Estimates only: a machine-learned model predicted what each named method would give, and no value below is a calculation or measurement. Some random noise has been added.

The estimated HSE06 functional places the binding energy (positive if they attract) (between neutral defects) for the chromium–lithium complex (Cr_{i}–Li_{i}) in baddeleyite (ZrO2) at about 0.7 eV.
For the S–Cl complex (S_Si–Cl_i) in silicon-I, estimated HSE06 gives the complex binding energy (energy cost of separating the pair) for neutral defects as about 2.1 eV.
For silicon-site fluorine paired with silicon-site silver in zinc blende Si0.5Ge0.5 (F-43m, cubic, ordered arrangement of the alloy atoms), the pairing energy (isolated defects minus complex) for neutral defects expected from estimated HSE06 is 1.6 eV.
For a defect pair of a gold-on-silicon substitution and the cobalt interstitial in zirconium silicate (I4$_1$/amd), we find the estimated HSE06 E$_b$ (> 0 is attractive) for neutral pair from neutral constituents to be 5.62 eV.
Estimated segregation energy per dopant atom for the La₅Si₃/SiGe (100) interface with Sn on the Si sublattice (remark: an idealized interface) (estimated r²SCAN): -0.5 eV.
Q: What is the estimated HSE06 association energy (neutral pair from neutral constituents, > 0 is attractive) for Be on B's site next to Te on As's site in cubic BAs (F-43m)? A: about 2.6 eV.
At the estimated r²SCAN level, the best-site segregation energy for Pd at an interstitial site sitting between the Ir (fcc) film and the Si (110) surface (remark: an idealized interface) is -1.3 eV.
The entry for a defect pair of arsenic incorporated on the oxygen sublattice and a cobalt interstitial defect (As<sub>O</sub>–Co<sub>i</sub>) in baddeleyite (ZrO<sub>2</sub>) records the estimated HSE06 binding energy of the complex (> 0 is attractive) for neutral pair from neutral constituents as about 3.12 eV.
